Estimated by a model fitted to DFT

{"compound": "PdGe(101) with a Ti3O(0001) overlayer", "method": "surrogate r2SCAN+rVV10", "work of separation (WoS) [J/m2]": 3.86}
{"compound": "GaS(0001) with a ZnTe(100) overlayer", "method": "surrogate r2SCAN+rVV10", "work of separation (WoS) [J/m2]": 0.23}
{"compound": "C2/c MgGeO3(11-1) on Fm-3m CaF2(111)", "method": "surrogate r2SCAN+rVV10", "work of separation (WoS) [J/m2]": 0.92}
{"compound": "P21/m Ta2Se3(10-1) on R-3m CdCl2(0001)", "method": "surrogate r2SCAN+rVV10", "remark": "this method failed a lab check: work of separation", "work of separation (WoS) [J/m2]": 0.25}
{"compound": "NaCl(110) with a Cu3NbSe4(110) overlayer", "method": "surrogate r2SCAN+rVV10", "work of separation (WoS) [J/m2]": 0.6}
{"compound": "monoclinic ZrO2(11-1) with an AuSn4(010) overlayer", "method": "surrogate r2SCAN+rVV10", "remark": "this method failed a lab check: work of separation", "work of separation (WoS) [J/m2]": 0.56}
{"compound": "TlInTe2(110) with a Ni2Si(101) overlayer", "method": "surrogate r2SCAN+rVV10", "remark": "this method failed a lab check: work of separation", "work of separation (WoS) [J/m2]": 1.49}
{"compound": "Bi2O3(010) with a PdCoO2(01-12) overlayer", "method": "surrogate r2SCAN+rVV10", "remark": "this method failed a lab check: work of separation", "work of separation (WoS) [J/m2]": 0.55}
{"compound": "ZrRh3(110) with a PrPt2(110) overlayer", "method": "surrogate r2SCAN+rVV10", "work of separation (WoS) [J/m2]": 4.22}
{"compound": "LaPb3(110) with a ScAl3(100) overlayer", "method": "surrogate r2SCAN+rVV10", "work of separation (WoS) [J/m2]": 1.58}
{"compound": "AlF3(01-12) with a Ca3SnO(100) overlayer", "method": "surrogate r2SCAN+rVV10", "work of separation (WoS) [J/m2]": 1.24}
{"compound": "LaRu2(110) with a LaCd(110) overlayer", "method": "surrogate r2SCAN+rVV10", "work of separation (WoS) [J/m2]": 2.92}
{"compound": "Pcca BiGaO3(100) on Pbcn AlTaO4(010)", "method": "surrogate r2SCAN+rVV10", "work of separation (WoS) [J/m2]": 1.43}
{"compound": "Pd4Se(100) with a Ti5Te4(100) overlayer", "method": "surrogate r2SCAN+rVV10", "work of separation (WoS) [J/m2]": 2.01}
{"compound": "Ag2F(01-11) with an YH2(111) overlayer", "method": "surrogate r2SCAN+rVV10", "work of separation (WoS) [J/m2]": 2.5}
{"compound": "Ni3Si(100) with a CaTi2O4(001) overlayer", "method": "surrogate r2SCAN+rVV10", "work of separation (WoS) [J/m2]": 2.54}
{"compound": "Fd-3m LaMg2(100) on C2/m Ni3Sn4(001)", "method": "surrogate r2SCAN+rVV10", "work of separation (WoS) [J/m2]": 2.1}
{"compound": "Fm-3m InTe(100) on I23 Bi12SiO20(100)", "method": "surrogate r2SCAN+rVV10", "remark": "this method failed a lab check: work of separation", "work of separation (WoS) [J/m2]": 0.68}
{"compound": "Th(111) with a Fe(110) overlayer", "method": "surrogate r2SCAN+rVV10", "work of separation (WoS) [J/m2]": 3.81}
{"compound": "SrSnO3(001) with a Mo(100) overlayer", "method": "surrogate r2SCAN+rVV10", "remark": "this method failed a lab check: work of separation", "work of separation (WoS) [J/m2]": 3.22}
{"compound": "BaCu2S2(100) with a BaPd(111) overlayer", "method": "surrogate r2SCAN+rVV10", "remark": "this method failed a lab check: work of separation", "work of separation (WoS) [J/m2]": 1.84}
{"compound": "P4/nmm LaSF(001) on C2/c V2Se9(110)", "method": "surrogate r2SCAN+rVV10", "work of separation (WoS) [J/m2]": 0.42}
{"compound": "Sb2Te2Se(0001) with a MgO(100) overlayer", "method": "surrogate r2SCAN+rVV10", "work of separation (WoS) [J/m2]": 0.29}
{"compound": "Ti2AlC(0001) with a WB(001) overlayer", "method": "surrogate r2SCAN+rVV10", "work of separation (WoS) [J/m2]": 5.43}
{"compound": "TaAs(101) with a NiAs(10-11) overlayer", "method": "surrogate r2SCAN+rVV10", "work of separation (WoS) [J/m2]": 3.46}
{"compound": "cubic C(110) with a Sn(100) overlayer", "method": "surrogate r2SCAN+rVV10", "remark": "this method failed a lab check: work of separation", "work of separation (WoS) [J/m2]": 2.43}
{"compound": "F-43m BeS(110) on F-43m CuI(110)", "method": "surrogate r2SCAN+rVV10", "work of separation (WoS) [J/m2]": 0.19}
{"compound": "MgO(100) with a LuIr2(110) overlayer", "method": "surrogate r2SCAN+rVV10", "remark": "this method failed a lab check: work of separation", "work of separation (WoS) [J/m2]": 1.32}
{"compound": "Pd7Se4(110) with a Ti2AlC(0001) overlayer", "method": "surrogate r2SCAN+rVV10", "work of separation (WoS) [J/m2]": 4.37}
{"compound": "ThO2(111) with an InGaO3(0001) overlayer", "method": "surrogate r2SCAN+rVV10", "work of separation (WoS) [J/m2]": 1.38}
{"compound": "Pm-3m PbTiO3(100) on Pm-3m TlBr(100)", "method": "surrogate r2SCAN+rVV10", "work of separation (WoS) [J/m2]": 0.51}
{"compound": "Ru(0001) with a Pt2Si(101) overlayer", "method": "surrogate r2SCAN+rVV10", "work of separation (WoS) [J/m2]": 3.49}